Task: estimate the ML-r²SCAN result for Pb$_{3}$Mo deposited on a-SiO$_{2}$ (remark: a learned potential made the glass).
Answer: work of separation with slabs frozen at the interface geometry 0.1 J m⁻²

Task: estimate the ML-r²SCAN result for a neutral zirconium-site vacancy in rhombohedral strontium zirconate (R$\bar{3}$m, No. 166) (Zr-rich).
Answer: E$_{f}$ 15.7 eV

Task: estimate the ML-r²SCAN+rVV10 result for orthorhombic MgHg$_{8}$Zn$_{3}$S$_{12}$ (Fmm2, No. 42).
Answer: modulus of rigidity 17 GPa

Q: What does ML-r²SCAN+rVV10 give for amorphous Si69H28C3 at 2.213 g/cm³ (remark: a learned potential made the glass)?
A: The Young's modulus E is 93 GPa.

Task: estimate the ML model of a learned potential result for amorphous As61S8Te31.
Answer: density (d) 4.9 g/cm^3

Q: What does ML-r²SCAN give for O in Ni at 500 K?
A: The free energy of grain boundary segregation is -1.3 eV.

Q: What does ML-r²SCAN give for GeO(SO4) (C2/m)?
A: The predicted bandgap is 4.1 eV.

Task: estimate the ML-r²SCAN+rVV10 result for monolayer PdSe2 on AuAl2(111).
Answer: unrelaxed interfacial cleavage energy 2.1 J m⁻²

Task: estimate the ML-RPBE result for the (21$\bar{3}$4) facet of rhombohedral Sr$_{2}$RhIrO$_{6}$ (R$\bar{3}$m, No. 166).
Answer: E$_{ad}$ of Cl using RPBE -0.9 eV

Q: What does ML-r²SCAN give for a dilute Fe solute in face-centered cubic palladium?
A: The E$_{sol}$ relative to the pure solute element is -0.8 eV.

Task: estimate the ML-HSE06 result for orthorhombic Ba$_{2}$Nb$_{12}$Co$_{12}$Si$_{7}$Ge$_{9}$ (Cmc2$_{1}$, No. 36).
Answer: predicted bandgap 0.0 eV

Q: What does ML-r²SCAN+rVV10 give for NbNTe (Pmmn)?
A: The ΔH$_{f}$ is -0.9 eV atom⁻¹.